crystal  space group  case  theory  CBM effective mass [m_0]
Rb2Li2TiTe4  C222  -  ML-r2SCAN+rVV10  1.53
Au2GeMoO6  P-1  -  ML-r²SCAN  1.40
Ti3Zn2Cd4Pb3O18  P1  -  ML-r²SCAN  0.36
AgAlTeSe  I212121  -  ML-r²SCAN  0.169
PtSn3O8  R-3m  -  ML-r2SCAN+rVV10  0.52
Rb5In5Br8Cl12  P21/m  -  ML-r2SCAN+rVV10  0.58
RaMoO4  I41/a  -  ML-r²SCAN  2.9
YAg3P2S8  C2/c  -  ML-r²SCAN  1.09
K2TaSbO4F2  Pmm2  -  ML-r²SCAN  0.88
Al2Si2O7  Imma  -  ML-r²SCAN  0.45
AlSI  Pca21  -  ML-r2SCAN+rVV10  0.76
ZnCoV2O7  P21/c  -  ML-r2SCAN+U  7.1
ordered Cs0.5K0.5NO3  C2/c  -  ML-r²SCAN  3.3
ordered Si0.75Sn2.25S7  I4/m  -  ML-r2SCAN+rVV10  0.52
LiMg3Ti7PO16  P1  -  ML-r2SCAN+rVV10  6.8
TlCd2F5  Cmcm  -  ML-r²SCAN  0.70
KHf2SbSe6  P-31m  -  ML-r²SCAN  1.10
C10H7I5O2  Cc  -  ML-r2SCAN+rVV10  4.1
Cs3BiO3  P213  -  ML-r²SCAN  2.31
AgPtPaSe3  Cmcm  -  ML-r2SCAN+rVV10  9.7
SiS15O32  Cm  carriers: electrons  ML-HSE06 with spin-orbit coupling where it matters, over all directions  9.9
Cs2RbSb2Cl9  P-3m1  -  ML-r2SCAN+rVV10  0.58
calcium scandate  P2/c  -  ML-r²SCAN  1.04
RbKHgF4  P21/m  -  ML-r²SCAN  0.75